# Values estimated by a neural network

We ran ML-r2SCAN+rVV10 on a film of P2<sub>1</sub>/m Pt<sub>6</sub>Si<sub>5</sub> (001) on Fm-3m copper (110), lattice match 4 and found that its ΔΦ (Pt<sub>6</sub>Si<sub>5</sub> relative to Cu) is 0.59 eV.
When a film of Fm-3m gadolinium antimonide (100) on I4/m Ta<sub>4</sub>N<sub>5</sub> (001) is calculated with ML-r2SCAN+rVV10, the ΔΦ (GdSb relative to Ta<sub>4</sub>N<sub>5</sub>) is 1.29 eV.
We ran ML-r2SCAN+rVV10 on a film of Fm-3m titanium carbide (100) on Pnma SRO (010) and found that its ΔΦ (TiC relative to SrRuO<sub>3</sub>) is -0.15 eV.
We ran ML-r2SCAN+rVV10 on a film of Fm-3m calcium (111) on I4/mcm copper dialuminide (101) and found that its ΔΦ (Ca relative to CuAl<sub>2</sub>) is -1.50 eV.
We ran ML-r2SCAN+rVV10 on a film of I4/m Zr<sub>5</sub>Te<sub>4</sub> (110) on Fm-3m niobium carbide (100) and found that its ΔΦ (Zr<sub>5</sub>Te<sub>4</sub> relative to NbC) is -0.11 eV.
We ran ML-r2SCAN+rVV10 on Fm-3m TiN(100) on Pm-3m BaMoO3(100) and found that its ΔΦ (TiN relative to BaMoO<sub>3</sub>) is -0.54 eV.
We ran ML-r2SCAN+rVV10 on a film of Fm-3m copper (110) on C2/m Nb<sub>2</sub>Se (001) and found that its ΔΦ (Cu relative to Nb<sub>2</sub>Se) is 0.92 eV.
We ran ML-r2SCAN+rVV10 on P63/mmc Mg(10-11) on I41/amd Mo2N(001), fit 2 and found that its ΔΦ (Mg relative to Mo<sub>2</sub>N) is 0.11 eV.
When a film of P2<sub>1</sub>/m molybdenum ditelluride (001) on P-3m1 Co<sub>2</sub>AlSi<sub>2</sub> (01-11), lattice match 2 is calculated with ML-r2SCAN+rVV10, the ΔΦ (MoTe<sub>2</sub> relative to Co<sub>2</sub>AlSi<sub>2</sub>) is -0.01 eV.
When Pm-3m LaMg(100) on Pnma Ru2Si(001) is calculated with ML-r2SCAN+rVV10, the ΔΦ (LaMg relative to Ru<sub>2</sub>Si) is -2.15 eV.
We ran ML-r2SCAN+rVV10 on P-6m2 WC(10-10) on Pm-3m ScRh3(110) and found that its ΔΦ (WC relative to ScRh<sub>3</sub>) is 1.14 eV.
When a film of Fm-3m niobium carbide (100) on Im-3m cesium (100) is calculated with ML-r2SCAN+rVV10, the ΔΦ (NbC relative to Cs) is 1.67 eV.
When Fm-3m Co2MnSi(111) on P4/mbm V3B2(201) is calculated with ML-r2SCAN+rVV10, the ΔΦ (Co<sub>2</sub>MnSi relative to V<sub>3</sub>B<sub>2</sub>) is -0.56 eV.
When a film of R-3m diyttrium carbide (0001) on Fm-3m aluminum (100), lattice match 4 is calculated with ML-r2SCAN+rVV10, the ΔΦ (Y<sub>2</sub>C relative to Al) is -0.36 eV.
When a film of P4<sub>2</sub>/mnm V<sub>8</sub>N (110) on I4/mcm iron distannide (101) is calculated with ML-r2SCAN+rVV10, the ΔΦ (V<sub>8</sub>N relative to FeSn<sub>2</sub>) is -0.29 eV.
When a film of Pm-3n V<sub>3</sub>Ge (100) on Pm-3m MgPd (100) is calculated with ML-r2SCAN+rVV10, the ΔΦ (V<sub>3</sub>Ge relative to MgPd) is -0.73 eV.
We ran ML-r2SCAN+rVV10 on a film of Pnma nickel monosilicide (111) on Pm-3m VTc (111) and found that its ΔΦ (NiSi relative to VTc) is 0.50 eV.
We ran ML-r2SCAN+rVV10 on P21/m Ir4Si5(10-1) on Im-3m V(110) and found that its ΔΦ (Ir<sub>4</sub>Si<sub>5</sub> relative to V) is -0.11 eV.
When a film of Cmc2<sub>1</sub> tungsten diphosphide (010) on Pm-3m TiRu (110) is calculated with ML-r2SCAN+rVV10, the ΔΦ (WP<sub>2</sub> relative to TiRu) is 0.44 eV.
We ran ML-r2SCAN+rVV10 on a film of R-3c titanium(III) oxide (11-20) on Im-3m sodium (100) and found that its ΔΦ (Ti<sub>2</sub>O<sub>3</sub> relative to Na) is 1.01 eV.
We ran ML-r2SCAN+rVV10 on Im-3m Nb(100) on I4/mmm TiAl3(001) and found that its ΔΦ (Nb relative to TiAl<sub>3</sub>) is -0.58 eV.
We ran ML-r2SCAN+rVV10 on P63/mmc Ti(10-10) on I41/amd MoB(001) and found that its ΔΦ (Ti relative to MoB) is -0.65 eV.
We ran ML-r2SCAN+rVV10 on a film of P-62m palladium silicide (11-21) on P6<sub>3</sub>/mmc vanadium aluminum carbide (0001) and found that its ΔΦ (Pd<sub>2</sub>Si relative to V<sub>2</sub>AlC) is 0.08 eV.
We ran ML-r2SCAN+rVV10 on P63/mmc Zr(10-11) on Cmcm YSi(010) and found that its ΔΦ (Zr relative to YSi) is 1.30 eV.